Surrogate-model predictions

- tetragonal CuInSe2(110) covered by monoclinic As2S3(010): estimated r2SCAN+rVV10 work of separation per unit area 0.33 J/m²
- trigonal Co2AlSi2(0001) covered by hexagonal Cd(0001): estimated r2SCAN+rVV10 work of separation per unit area 1.34 J/m²
- rhombohedral KNdS2(0001) covered by cubic Ir3Ge7(110): estimated r2SCAN+rVV10 (remark: this method failed a lab check: work of separation) work of separation per unit area 0.44 J/m²
- Fd-3m Bi2Ru2O7(100) on I4/mcm Fe2B(001): estimated r2SCAN+rVV10 work of separation per unit area 2.36 J/m²
- Pm-3n Nb3Te(100) on Fm-3m Cs2TeBr6(100): estimated r2SCAN+rVV10 (remark: this method failed a lab check: work of separation) work of separation per unit area 0.55 J/m²
- orthorhombic ScSi(010) covered by tetragonal TiSb2(101): estimated r2SCAN+rVV10 work of separation per unit area 1.72 J/m²
- CrB-type TaB(111) covered by B1 NdSb(100): estimated r2SCAN+rVV10 work of separation per unit area 2.09 J/m²
- tetragonal Mo2N(100) covered by cubic NbC(100): estimated r2SCAN+rVV10 work of separation per unit area 2.57 J/m²
- anti-ThCr2Si2-type Gd2BiO2(101) covered by cubic ZrN(100): estimated r2SCAN+rVV10 work of separation per unit area 1.36 J/m²
- monoclinic Nb2Se(100) covered by α-Ti2Se(110): estimated r2SCAN+rVV10 work of separation per unit area 2.54 J/m²
- Pm-3m Ba3SnO(110) on Pnma CaSnO3(001): estimated r2SCAN+rVV10 (remark: this method failed a lab check: work of separation) work of separation per unit area 0.97 J/m²
- orthorhombic Ca2SnO4(101) covered by cubic LuPd(110): estimated r2SCAN+rVV10 (remark: this method failed a lab check: work of separation) work of separation per unit area 2.11 J/m²
- P4/nmm LaOF(101) on F-43m InP(111)B: estimated r2SCAN+rVV10 work of separation per unit area 0.73 J/m²
- hexagonal ScB2(0001) covered by hexagonal Zr(10-10): estimated r2SCAN+rVV10 work of separation per unit area 7.76 J/m²
- Ca(111) on Zr-ended Zr2SnC(0001) (211 MAX structure): estimated r2SCAN+rVV10 (remark: this method has passed no lab check, and failed one on pairs that react) interface separation energy 2.02 J/m²
- Fm-3m PrH2(111) on Pm-3m ScPt3(100): estimated r2SCAN+rVV10 work of separation per unit area 3.17 J/m²